Machine-learning estimates, not calculations

{"formula": "zirconia", "sg": "#137", "case": "Fe_i diffusion, tetragonal, q=+3", "xc": "ML-r²SCAN", "migration barrier [eV]": 2.21}
{"formula": "gallium nitride", "sg": "#186", "case": "Mn–vacancy pair moving on the Ga sublattice, wurtzite, q=-2", "xc": "surrogate r²SCAN", "migration barrier [eV]": 2.32}
{"formula": "BN", "sg": "F-43m", "case": "Au migration by the interstitial mechanism, zinc-blende, charge 0", "xc": "ML-HSE06", "migration barrier [eV]": 0.9}
{"formula": "indium phosphide", "sg": "#216", "case": "C_i diffusion, zinc-blende, q=-2", "xc": "surrogate r²SCAN", "migration barrier [eV]": 1.23}
{"formula": "hafnium oxide", "sg": "#29", "case": "In–vacancy pair moving on the Hf sublattice, polar orthorhombic, q=-5", "xc": "ML-HSE06", "migration barrier [eV]": 2.48}
{"formula": "silicon carbide", "sg": "#186", "case": "Ti–vacancy pair moving on the C sublattice, 4H, q=0", "xc": "surrogate HSE06", "migration barrier [eV]": 5.41}
{"formula": "germanium", "sg": "#227", "case": "Ru_i diffusion, diamond-cubic, q=0", "xc": "estimated HSE06", "migration barrier [eV]": 0.85}
{"formula": "HfZrO4", "sg": "Pc", "case": "Cr migration by the interstitial mechanism, ordered ferroelectric, charge +6", "xc": "surrogate HSE06", "migration barrier [eV]": 2.4}
{"formula": "titanium carbide", "sg": "#225", "case": "Na–vacancy pair moving on the Ti sublattice, rock-salt", "xc": "estimated r²SCAN", "migration barrier [eV]": 4.7}
{"formula": "gallium phosphide", "sg": "#216", "case": "Au_i diffusion, zinc-blende, q=+1", "xc": "estimated r²SCAN", "migration barrier [eV]": 0.51}
{"formula": "beryllium oxide", "sg": "#186", "case": "W_i diffusion, wurtzite, q=+2", "xc": "ML-r²SCAN", "migration barrier [eV]": 2.26}
{"formula": "ordered Si0.5Ge0.5", "sg": "#216", "case": "Ag_i diffusion, ordered zinc-blende, q=0", "xc": "estimated r²SCAN", "migration barrier [eV]": 0.48}
{"formula": "nickel monosilicide", "sg": "#62", "case": "In–vacancy pair moving on the Si sublattice, orthorhombic", "xc": "estimated r²SCAN", "migration barrier [eV]": 1.87}
{"formula": "gallium oxide", "sg": "#12", "case": "C_i diffusion, β-phase, q=-2", "xc": "ML-estimated r²SCAN", "migration barrier [eV]": 1.48}
{"formula": "gallium antimonide", "sg": "#216", "case": "Be_i diffusion, zinc-blende, q=+2", "xc": "surrogate r²SCAN", "migration barrier [eV]": 0.48}
{"formula": "cadmium telluride", "sg": "#216", "case": "C–vacancy pair moving on the Te sublattice, zinc-blende, q=0", "xc": "ML-predicted HSE06", "migration barrier [eV]": 1.69}
{"formula": "cobalt disilicide", "sg": "#225", "case": "Re–vacancy pair moving on the Si sublattice, fluorite-type", "xc": "ML-estimated r²SCAN", "migration barrier [eV]": 2.24}
{"formula": "alumina", "sg": "#167", "case": "Br–vacancy pair moving on the O sublattice, corundum, q=+1", "xc": "ML-r²SCAN", "migration barrier [eV]": 4.65}
{"formula": "cuprous oxide", "sg": "#224", "case": "Fe_i diffusion, cuprite, q=+1", "xc": "ML-r²SCAN", "migration barrier [eV]": 0.39}
{"formula": "zinc telluride", "sg": "#216", "case": "P_i diffusion, zinc-blende, q=+1", "xc": "estimated r²SCAN", "migration barrier [eV]": 0.55}
{"formula": "germanium dioxide", "sg": "#136", "case": "Cd–vacancy pair moving on the Ge sublattice, rutile, q=-6", "xc": "ML-predicted r²SCAN", "migration barrier [eV]": 2.4}
{"formula": "carbon", "sg": "#227", "case": "W–vacancy pair moving on the C sublattice, diamond-cubic, q=-2", "xc": "surrogate r²SCAN", "migration barrier [eV]": 7.93}
{"formula": "molybdenum disulfide", "sg": "#194", "case": "Cl_i diffusion, bulk 2H, q=-1", "xc": "ML-r²SCAN", "migration barrier [eV]": 0.93}
{"formula": "aluminum arsenide", "sg": "#216", "case": "W–vacancy pair moving on the Al sublattice, zinc-blende, q=-2", "xc": "ML-estimated r²SCAN", "migration barrier [eV]": 2.25}